Surrogate-model predictions

CaO(100) (Fm-3m) on an AgCd2GaS4(100) (Pmn21) substrate | estimated r2SCAN+rVV10 | work of separation per unit area 0.7 J/m2
Pm-3m HoTl(111) on P-3m1 Co2AlSi2(0001) | estimated r2SCAN+rVV10 | work of separation per unit area 2.6 J/m2
Os(0001) on Sn-ended Zr2SnC(0001) (211 MAX structure) | estimated r2SCAN+rVV10 (remark: this method has passed no lab check, and failed one on pairs that react) | interface separation energy 3.8 J/m2
Pt(111) on Ni2Si(210) (Co2Si structure) | estimated r2SCAN+rVV10 (remark: this method has passed no lab check, and failed one on pairs that react) | interface separation energy 4.2 J/m2